Estimates from a network trained on simulations:

| crystal | space group | case | method | remark | result |
|---|---|---|---|---|---|
| Ca2Ta2O7 | C2/m | N on O's site | ML-HSE06 hybrid DFT | further charges may be stable | transition level above valence band (0/-1) 2.33 eV |
| a-Co$_{0.7}$B$_{0.19}$Cu$_{0.06}$P$_{0.05}$ | - | - | ML-r2SCAN meta-GGA | a learned potential made the glass | density 8.19 g/cm³ |